formula	symmetry	system	method	remark	result
Cd$_2$Pt$_2$O$_7$	No. 227	-	ML-r²SCAN	-	compression modulus 189 GPa
NaZn$_3$CdGaS$_6$	No. 2	-	ML-r²SCAN	-	electronic contribution to the dielectric constant 5.00
GeGa8	I4/mmm	-	ML-r²SCAN	-	ΔE$_f$ 0.17 eV atom⁻¹
monolayer ZrS3 on Ca2N	-	-	ML-r2SCAN+rVV10 with HSE06 band edges	this method failed a lab check	barrier height Φ$_{Bn}$ 0.19 eV
Pu$_8$Tl$_2$Si$_5$AgO$_8$	No. 1	-	ML-r²SCAN	-	compression modulus 70 GPa
glassy 41.2PbO·38.1TeO$_2$·17.5ZnO·3.1La$_2$O$_3$	-	-	ML-r2SCAN with HSE06's shift	a learned potential made the glass; this method failed a lab check	predicted Tauc-plot optical bandgap 3.31 eV
Zr$_3$Mn$_2$Rh$_2$Au$_8$(101) slab	No. 123	-	ML-r²SCAN	-	surface energy γ 1.49 J/m²
Rb$_4$LiCa$_8$TeBr$_3$Cl$_{16}$	No. 1	-	ML-HSEsol	-	static k value 6.8
Ac$_2$SnTe	No. 123	-	ML-r²SCAN	without LO-TO splitting	maximum zone-center phonon frequency (no LO-TO splitting) 122 cm^-1
amorphous 63.9B<sub>2</sub>O<sub>3</sub>-18SiO<sub>2</sub>-18ZrO<sub>2</sub> (mol%)	-	-	ML-r2SCAN+rVV10	a learned potential made the glass	E$_{form}$ -2.71 eV atom⁻¹
ThSe2	P-62m	-	ML-r²SCAN	-	compression modulus 87 GPa
cubic BaF$_2$(111) on a trigonal CaCd$_2$P$_2$(0001) substrate	-	-	ML-r2SCAN+rVV10 with HSE06 band edges	-	valence band lineup (BaF$_2$ measured from CaCd$_2$P$_2$) -5.65 eV
YMgO$_3$	No. 11	-	ML-r2SCAN+U	-	CBM effective mass 1.95 m₀
interface of La$_{0.5}$Bi$_{0.5}$Al$_{0.25}$Sc$_{0.75}$O$_3$ with NaSbO$_3$, coherently strained to (001)-oriented Ca$_{0.5}$Pb$_{0.5}$Zr$_{0.5}$Hf$_{0.5}$O$_3$	-	-	an ML model of a dielectric-dependent hybrid + SOC	this method failed a lab check	valence band lineup (La$_{0.5}$Bi$_{0.5}$Al$_{0.25}$Sc$_{0.75}$O$_3$ measured from NaSbO$_3$) 1.23 eV
HfNBr	No. 166	-	ML-HSE06+D3	-	predicted band gap E$_g$ 2.76 eV
K5LiBr6	C2/m	-	ML-r2SCAN+rVV10	-	predicted band gap E$_g$ 5.05 eV
a-Ti$_{0.6}$Al$_{0.4}$O$_{1.8}$ on top of InAs	-	-	ML-r2SCAN with hybrid band edges	a learned potential made the glass; this method failed a lab check	conduction band offset (CBO, Ti$_{0.6}$Al$_{0.4}$O$_{1.8}$ minus InAs) 2.34 eV
CaIrTeO6	P312	-	ML-r2SCAN and HSE06	-	static k value 9.8
glassy 65.8TiO$_2$·24.2La$_2$O$_3$·9.9SiO$_2$	-	-	ML-r²SCAN	a learned potential made the glass	E$_{form}$ -3.25 eV atom⁻¹
SnV3O6	P6/mmm	-	ML-r2SCAN+U	-	predicted band gap E$_g$ 0.00 eV
Cs$_2$K$_2$IrO$_4$	No. 12	-	ML-r2SCAN+rVV10	-	CBM effective mass 12.9 m₀
Ca$_2$AuIrO$_6$	No. 12	-	ML-r2SCAN+U	-	ΔE$_f$ -1.74 eV atom⁻¹
SnF2	Pnma	F migration by the vacancy mechanism, charge: -1, path: the easiest	ML-HSE06 on a learned potential's paths	-	diffusion barrier 0.04 eV
Nb$_4$VO$_4$	No. 12	-	ML-r²SCAN	-	shear elastic modulus 109 GPa